Predictions of a model fitted to DFT for materials that may not exist (not simulated directly):

Ce2YTlRh2C6 (I4mm, tetragonal) by ML-DFT (r2SCAN) => Drude plasma energy ħΩ_p 1.71 eV
monolayer HfS2/Cd(0001) interface by ML-r2SCAN+rVV10 => work of adhesion W_adh for rigid separation 0.52 J m⁻²
SbAsS3 (R3m) by ML-HSE06+D3 => E_form -0.10 eV/atom
CuUO4 (R-3m, rhombohedral) by ML-DFT (r2SCAN) => low-frequency dielectric constant 19.8
CoSn2 on CdTe(001) by ML-r2SCAN with HSE06 band edges (remark: this method failed a lab check) => Schottky barrier height for electrons 0.39 eV
film of crystalline Mo3ZrN4 on a-HfSiO4 by ML-DFT (r2SCAN) (remark: a learned potential made the glass) => work of adhesion Wad for rigid separation 1.36 J m⁻²
Si/Si0.21875Ge0.6875Sn0.09375, strained to ZnS0.75Te0.25 (110) by ML-HSE06+SOC (remark: this method failed a lab check) => electron barrier from Si into Si0.21875Ge0.6875Sn0.09375 0.23 eV
SrCuScS3 (Cmcm, orthorhombic), temperature: 300 K by ML-DFT (r2SCAN) => lattice thermal conductivity κl in the absence of isotopic disorder 2.92 W m-1 K-1